compound & symmetry & system & method & result \\
\hline
Au$_{2}$PtF$_{8}$ & No. 14 & (011) surface plane & ML-r2SCAN meta-GGA & r2SCAN E$_{ad}$(CO) -1.22 eV \\
CsTlMoF6 & Cmce & - & ML-r2SCAN+U & electron band mass 23.2 m_e \\